Within ML-r2SCAN+rVV10, melt-quenched amorphous 64CaO–31ZrO₂–5MgO (mol%) (remark: a learned potential made the glass) is found to have a Young's modulus (Y) of 88 GPa.
NbVRh₄ (Pmmm) was studied in ML-r2SCAN, where its plasma frequency equals 4.53 eV.
Within ML-HSE06 + SOC, the junction between Si and InAlP (In content 75%) on InP(001) (remark: this method failed a lab check) is found to have a band offset VBM(Si) − VBM(In₀.₇₅Al₀.₂₅P) of 0.50 eV.
V3Ge on CdZnTe2(001) was studied in ML-r2SCAN, where its interface energy per unit area equals 1.13 J m⁻².
Ba₁₅SrSi₄Ti₁₂O₄₈ (R3m) was studied in ML-HSE06, where its heat of formation equals -3.21 eV/atom.
The (101̄4) facet of KErTe₂ (R3̄m) (from the bulk band edges) was studied in ML-HSE06 (remark: 4f levels left out), where its ionization potential (IP) equals 4.83 eV.
Within ML-r2SCAN on a learned potential's paths, vacancy-mediated O self-diffusion in Sc₄CuO₇ (P3̄) (ion charge: -2, path: the easiest) is found to have a migration energy of 0.66 eV.
a cubic Ni₃Si(100)/orthorhombic Sc₂S₃(001) junction was studied in ML-r2SCAN+rVV10 (remark: this method failed a lab check), where its work of separation per unit area equals 2.08 J m⁻².